| Compound | Symmetry | Method | Elastic constant (C66) [GPa] |
|---|---|---|---|
| Y5MgAu6 | Immm | ML-r2SCAN | 30.3 |
| La3Au2In | P4/mmm | ML-r2SCAN | 25.0 |
| Al2Ag2SnGeS8 | C2/m | ML-r2SCAN | 21.3 |
| Mn2Ag | Fmmm | ML-r2SCAN | 78.8 |
| Ir2PS10 | P21212 | ML-r²SCAN+rVV10 | 20.2 |
| PrZrSb | P4/nmm | ML-r²SCAN+rVV10 | 76.1 |
| Y4Ta6Sn2Ru2Pt | P-4 | ML-r2SCAN | 53.1 |
| MnCo2Ga3 | P4/mmm | ML-r2SCAN | 100.1 |
| LaIrCo4B4 | P4/mmm | ML-r2SCAN | 154.1 |
| TiPd5Ge | P4/mmm | ML-r2SCAN | 92.7 |
| Sr4Ca12LaAg2 | Pmmm | ML-r2SCAN | 12.1 |
| MgAs2 | P21/c | ML-r2SCAN | 24.3 |
| Ba2Sc6V3Cd4O20 | P-1 | ML-r2SCAN | 74.0 |
| CaRh2Al | P4/mbm | ML-r2SCAN | 53.3 |
| Y2ScSi2Tc | P2/m | ML-r2SCAN | 75.2 |
| Mo4ICl | P4/mmm | ML-r2SCAN | 61.2 |
| C16H12N2O3 | P-1 | ML-r²SCAN+rVV10 | 6.4 |
| BaSrZnSb2 | Cmc21 | ML-r²SCAN+rVV10 | 36.4 |
| La2IrPt3Si4 | P-4m2 | ML-r2SCAN | 41.8 |
| TaV9W5Se27 | P4/mmm | ML-r²SCAN+rVV10 | 43.5 |
| barium cuprate (BaCuO2) | C2/m | ML-r2SCAN | 22.0 |
| ScYbO3 | Cmcm | ML-r²SCAN+rVV10 | 77.8 |
| Sc4Ti5Sn3Bi4P | Pmma | ML-r²SCAN+rVV10 | 55.8 |
| Sc4ZrIn5 | P4/mmm | ML-r2SCAN | 41.8 |
| strontium pyroarsenate (Sr2As2O7) | C2/m | ML-r2SCAN | 18.5 |
| Rh5Zn | P21/m | ML-r2SCAN | 120.7 |
| NbFeGe2 | P4/nmm | ML-r2SCAN | 140.3 |
| Ca2YIn3O8 | P4/mmm | ML-r²SCAN+U | 61.2 |
| Ti4Rh5Al | P4/mmm | ML-r2SCAN | 65.1 |
| Ca3Zn4Si2 | C2/c | ML-r2SCAN | 43.5 |
| Hf13Zr3 | Amm2 | ML-r2SCAN | 55.9 |
| Sc2Ir5B4 | Pbam | ML-r2SCAN | 130.1 |